AlGeTe (P-3m1), (10-11)-oriented surface
functional: ML-r2SCAN+rVV10
ionization energy: 5.05 eV

crystalline La3NbN4 on an a-ZrO2 substrate
functional: ML-r2SCAN
remark: a learned potential made the glass
unrelaxed Wad: 2.86 J/m²

In0.3125Al0.6875N/Al0.25Ga0.75N on GaN(0001)
functional: ML-HSE06 with spin–orbit coupling
remark: this method failed a lab check
ΔEc (second layer relative to the first layer): 0.50 eV

Pnma YAlO3(100)/P63mc InN(0001)A
functional: ML-r2SCAN+rVV10
remark: this method failed a lab check
ideal work of separation (W_sep): 1.70 J/m²

Ca12TaNb3Mo4Pd4 (Fdd2)
functional: ML-r2SCAN
free-carrier plasma frequency: 1.92 eV

C (P63/mmc), dilute Zr solute
functional: ML-r2SCAN+rVV10
heat of solution with respect to the pure elemental solute: 5.09 eV

HfW2 on β-Ga2O3(001)
functional: ML-r2SCAN with HSE06 band edges
remark: this method failed a lab check
barrier height ΦBn: 0.05 eV

amorphous Nb0.37Zn0.32Ca0.31Ox
functional: ML-r2SCAN+rVV10
remark: a learned potential made the glass
Young modulus: 80 GPa

Sr3Ga2As4 (C2/c), Sr_Ga
functional: ML-r2SCAN with HSE06 band edges
remark: further charges may be stable
acceptor ionization energy (0/-): 0.07 eV

amorphous Si0.71Y0.18Al0.11Ox
functional: an ML model of a learned potential
specific mass: 2.76 g/cc

K2PtN2 (P-3m1), (10-10)-oriented surface, from the bulk band edges
functional: ML-r2SCAN
ionization energy: 1.72 eV

KRbFe2I4Br4 (P21)
functional: ML-r2SCAN+U+rVV10
estimated VBM–CBM gap: 1.75 eV

Cs2CaSnBr6 (P21/c), interstitial H
functional: an ML model of the study of a defect (r2SCAN+rVV10, against HSE06's band edges)
remark: further charges may be stable
ΔEf of the defect at midgap under optimal growth conditions for its formation: 1.78 eV

Pnma MoGe2(101)/Ia-3 La2O3(110) interface
functional: ML-r2SCAN+rVV10 with HSE06 band edges
remark: this method failed a lab check
barrier height ΦBn: 1.72 eV

Pr2CuAs2 (P63/mmc)
functional: ML-r2SCAN
intrinsic resistivity at 300 K: 54 micro-ohm cm

amorphous In–Fe–Te–Se (28 at.% In, 24 at.% Fe, 17 at.% Te and 31 at.% Se)
functional: ML-r2SCAN+rVV10
remark: a learned potential made the glass
Young modulus: 35.7 GPa

CaBe(CO3)2 (P-421m), at 300 K
functional: ML-r2SCAN
lattice thermal conductivity without isotope scattering: 3.5 W/(m K)

CdGe7N10 (P3)
functional: ML-G0W0 with spin-orbit coupling
estimated VBM–CBM gap: 3.41 eV

HgBe4Te2Se2 (P3m1), Se vacancy, in the growth that favours it most
functional: ML-r2SCAN with HSE06 band edges
remark: further charges may be stable
defect formation enthalpy with the Fermi energy at midgap: 2.18 eV

BH32C13SN5 (P21/c)
functional: ML-r2SCAN
estimated VBM–CBM gap: 4.32 eV

Ag2B2TeS3 (C2), (20-1)-oriented surface
functional: ML-r2SCAN+rVV10
surface energy γ: 0.42 J/m²

amorphous Fe67P17C7B9
functional: ML-r2SCAN
remark: a learned potential made the glass
formation energy E_f: -0.01 eV atom⁻¹

MgBaO2 (R-3m), interstitial Ba, in the growth that favours it most
functional: ML-r2SCAN with HSE06 band edges
remark: further charges may be stable
defect formation enthalpy with the Fermi energy at midgap: 3.41 eV

strontium magnesium niobate (P-3m1), V_Nb, in the growth that favours it most
functional: ML-r2SCAN with HSE06 band edges
remark: further charges may be stable
defect formation enthalpy with the Fermi energy at midgap: 3.54 eV